Neural-network predictions for possibly hypothetical materials (not first-principles results).

gallium-arsenic-antimony-selenium glass (28 at.% Ga, 13 at.% As, 21 at.% Sb and 38 at.% Se); ML-r2SCAN+rVV10 (remark: a learned potential made the glass); per-atom formation energy: -0.3 eV per atom
amorphous Si83P9Ti8 oxide; ML-r2SCAN+rVV10 (remark: a learned potential made the glass); per-atom formation energy: -2.9 eV per atom